Mg2NbY3 (Cmmm); ML-r2SCAN; elastic shear modulus: 26 GPa